ML estimates for possibly hypothetical materials (not calculations)

When Co3La2Se2 (#84) is calculated with ML-r²SCAN, the crystal binding energy relative to isolated atoms is 4.74 eV atom⁻¹.
When Bi10W3O24 (#5) is calculated with ML-GW (G₀W₀@r2SCAN), the estimated SOC-corrected band gap is 3.90 eV.